All values below are estimates from a machine-learned model of what the named method would give, not calculations or measurements. Some random noise has been added.

Checked the estimated r2SCAN relaxed work of adhesion for the interface between Pd(111) and SiO2(101) (α-cristobalite structure) containing B impurities at 8.6e14 cm⁻² (remark: not checked against measurements) and got 0.0 J/m².
The table lists the estimated r2SCAN work of separation (relaxed, with the impurity staying on whichever surface gives the lower energy) for an overlayer of W(110) on rock salt-type MgO(001) with Mn at a dose of 4.5e14 cm^-2 at the buried interface (remark: not checked against measurements) as 1.1 J/m².
Entry for Ca(111) on Al-ended Ti2AlC(0001) (211 MAX structure) with 1.0e15 atoms/cm² of B between them (remark: not checked against measurements): estimated r2SCAN interfacial work of separation (both surfaces relaxed, impurity retained by the one that binds it more strongly) = 1.36 J/m2.
According to estimated HSE06, the defect-pair binding energy (all species neutral, positive for attraction) for a defect pair in Si with one Ga atom in place of a host Si atom next to a single Cl interstitial equals 1.0 eV.
This section concerns the nearest-neighbour configuration of Mn at an interstitial site and a single Be atom replacing Si in Si (remark: all defects neutral), whose binding energy in estimated HSE06 is 2.3 eV.
For the nearest-neighbour configuration of the Na_i defect and Be substituting for Ge in SiGe, ordered as zinc blende (the real alloy is random), we find the estimated HSE06 binding energy (neutral pair relative to its separate neutral parts, positive if bound) to be 1.42 eV.
The value we adopt for the estimated HSE06 binding energy of the Li_i defect directly beside the F-on-P substitution in zinc-blende GaP (remark: all defects neutral) is 0.7 eV.
The estimated HSE06 binding energy (separated minus paired, all defects neutral) for P on the As sublattice directly beside one Br atom in place of a host As atom in GaAs is about 0.4 eV.
For a system consisting of the Mo(110)/Ga2O3(100) (β-gallia structure) junction incorporating B at an areal density of 5.7 nm^-2 (remark: this method failed a lab check: a work of adhesion's change between two substrates), the estimated r2SCAN+rVV10 relaxed interfacial work of separation is about 1.4 J/m2.
For a system consisting of the B_i defect at the Ta/Si(110) interface (remark: an idealized interface), the estimated r2SCAN dopant segregation energy (best interface site relative to the semiconductor interior, negative if the interface is preferred) is about -3.7 eV.
With estimated r2SCAN, the relaxed work of adhesion for Os(0001) on Pt-ended PtCoO2(0001) (delafossite structure) with N at a coverage of 0.71 ML between them (remark: not checked against measurements) is about 3.5 J/m2.
